Estimated by a model fitted to DFT

At the surrogate r²SCAN+rVV10 level, a LiPb (11-20)/La$_{2}$SiO$_{5}$ (100) stack (remark: this method failed a lab check: work of separation) shows a W$_{sep}$ of 0.9 J/m^2.
According to surrogate r²SCAN+rVV10, a SiTe$_{2}$ (10-10)/KH (110) stack (remark: this method failed a lab check: work of separation) has a W$_{sep}$ of 0.3 J/m^2.
According to surrogate r²SCAN+rVV10, a NdAlO$_{3}$ (10-14)/GaO$_{2}$H (100) stack has a W$_{sep}$ of 1.6 J/m^2.
At the surrogate r²SCAN+rVV10 level, an AlTi$_{4}$N$_{3}$ (0001)/Ba$_{3}$As$_{2}$O$_{8}$ (0001) stack (remark: this method failed a lab check: work of separation) shows a W$_{sep}$ of 0.7 J/m^2.
According to surrogate r²SCAN+rVV10, a Pt (111)/NdPt$_{2}$ (100) stack has a W$_{sep}$ of 3.9 J/m^2.
At the surrogate r²SCAN+rVV10 level, an Ir (100)/KErS$_{2}$ (10-11) stack (remark: this method failed a lab check: work of separation) shows a W$_{sep}$ of 1.5 J/m^2.
At the surrogate r²SCAN+rVV10 level, a CuAl (001)/SrMoO$_{4}$ (001) stack (remark: this method failed a lab check: work of separation) shows a W$_{sep}$ of 1.1 J/m^2.
At the surrogate r²SCAN+rVV10 level, a PrPt$_{2}$ (100)/BaZnF$_{4}$ (010) stack (remark: this method failed a lab check: work of separation) shows a W$_{sep}$ of 0.9 J/m^2.
At the surrogate r²SCAN+rVV10 level, an AuSn (10-11)/ThOTe (001) stack (remark: this method failed a lab check: work of separation) shows a W$_{sep}$ of 0.7 J/m^2.
At the surrogate r²SCAN+rVV10 level, an YPt$_{2}$ (111)/V$_{3}$Si (100) stack shows a W$_{sep}$ of 4 J/m^2.
At the surrogate r²SCAN+rVV10 level, a Fe$_{3}$C (110)/RuGa$_{2}$ (001) stack (remark: this method failed a lab check: work of separation) shows a W$_{sep}$ of 3.5 J/m^2.
According to surrogate r²SCAN+rVV10, a LaNi$_{2}$ (111)/YB$_{6}$ (111) stack has a W$_{sep}$ of 2.1 J/m^2.
At the surrogate r²SCAN+rVV10 level, a Be (0001)/cubic GeTe (111) stack (remark: this method failed a lab check: work of separation) shows a W$_{sep}$ of 0.8 J/m^2.
According to surrogate r²SCAN+rVV10, a BiInO$_{3}$ (010)/BaZrO$_{3}$ (110) stack has a W$_{sep}$ of 2.6 J/m^2.
At the surrogate r²SCAN+rVV10 level, a LaCu$_{2}$ (0001)/Mg (0001) stack shows a W$_{sep}$ of 2 J/m^2.
According to surrogate r²SCAN+rVV10, Rh(001) on TiSi2(010) (C54 structure) (remark: this method has passed no lab check, and failed one on pairs that react) has a W$_{sep}$ of 5.3 J/m^2.
According to surrogate r²SCAN+rVV10, R-3m MoB2(01-12) on Fm-3m Pt(111) has a W$_{sep}$ of 4.2 J/m^2.
At the surrogate r²SCAN+rVV10 level, Mo (110) on α-MoB-structured WB (110) (remark: this method has passed no lab check, and failed one on pairs that react) shows a W$_{sep}$ of 4.6 J/m^2.
At the surrogate r²SCAN+rVV10 level, an Ir (110)/CoSn (20-21) stack shows a W$_{sep}$ of 3.9 J/m^2.
At the surrogate r²SCAN+rVV10 level, a K$_{2}$S$_{3}$ (110)/Rb$_{2}$S$_{3}$ (110) stack shows a W$_{sep}$ of 0.5 J/m^2.
At the surrogate r²SCAN+rVV10 level, a HgIn (01-12)/Te$_{2}$SO$_{7}$ (110) stack (remark: this method failed a lab check: work of separation) shows a W$_{sep}$ of 0.5 J/m^2.
At the surrogate r²SCAN+rVV10 level, a NbPd$_{3}$ (001)/CoSi$_{2}$ (110) stack shows a W$_{sep}$ of 4.3 J/m^2.
At the surrogate r²SCAN+rVV10 level, a CoSi (110)/B$_{6}$As (10-11) stack (remark: this method failed a lab check: work of separation) shows a W$_{sep}$ of 2.7 J/m^2.
According to surrogate r²SCAN+rVV10, a CoSn$_{2}$ (110)/cubic TaN (100) stack has a W$_{sep}$ of 1.4 J/m^2.